Source of all values: a machine-learned model estimating the named method's output, not calculations or measurements. Some random noise has been added.

The table lists the ML-r2SCAN segregation energy (final minus initial energy as the dopant leaves the semiconductor interior for the best interface site) for the S_Si substitutional defect in the interfacial region of Hf3Si2/Si(111) (remark: an idealized interface) as about -1.98 eV.
As for Fe at an interstitial site where amorphous Dy0.6Hf0.4O1.7 meets SiGe3(001) (remark: an idealized interface; a learned potential made the glass), the energy of segregation (dopant at the optimal interface site minus dopant in the semiconductor) with ML-r2SCAN comes out at -4.2 eV.
In this work, the energy of segregation (dopant at the optimal interface site minus dopant in the semiconductor) for the Sn_Si substitutional defect located at the Si(111)/V3Sn boundary (remark: an idealized interface) at the ML-r2SCAN level is -0.4 eV.
If you need the segregation energy (minimum dopant energy over interface sites minus its energy within the semiconductor) for C on the Ge sublattice placed at the Pd2Si-on-Ge(111) interface (remark: an idealized interface), ML-r2SCAN gives -0.3 eV.
For B at a site normally held by Ge sitting between the V3Ge (relaxed from COD 1538974) film and the Ge(110) surface (remark: an idealized interface), ML-r2SCAN gives the segregation energy (dopant energy at the best interface site minus that inside the semiconductor) as -0.67 eV.
Estimated solute segregation energy (energy with the dopant at its preferred interface site less that with it in the semiconductor) for the W_i defect at the interface of Y on SiGe(001) (remark: an idealized interface) (ML-r2SCAN): -3.5 eV.
The ML-r2SCAN prediction for the dopant segregation energy (best interface site relative to the semiconductor interior, negative if the interface is preferred) of an interstitial Ni atom at the buried interface of Ta3Sn-covered Si(110) (remark: an idealized interface) is -2.1 eV.
At the ML-r2SCAN level, the energy of segregation (dopant at the optimal interface site minus dopant in the semiconductor) for interstitial Ag located at the Si(110)/Pt2Si boundary (remark: an idealized interface) is about -1.1 eV.
Estimated interfacial dopant segregation energy for the Ni interstitial at the NiGa/Si(001) interface (remark: an idealized interface) (ML-r2SCAN): -1.92 eV.
This section concerns the Sc/Si(001) interface with a single W interstitial (remark: an idealized interface), whose segregation energy in ML-r2SCAN is about -2.3 eV.
Estimated interfacial segregation energy (energy at the preferred interface site, taking the semiconductor interior as zero) for an interstitial Hf atom sitting between the Yb3Ge5 film and the Si(111) surface (remark: an idealized interface) (ML-r2SCAN): -0.9 eV.
If you need the segregation energy (dopant energy at the best interface site minus that inside the semiconductor) for the Pd interstitial at the amorphous ScTaO4/SiGe(001) interface (remark: an idealized interface; a learned potential made the glass), ML-r2SCAN gives about -1.61 eV.
The ML-r2SCAN segregation energy per dopant atom for one Cr atom in an interstitial position at the interface of Si(110) with an overlayer of NiSi2 (remark: an idealized interface) is -2.0 eV.
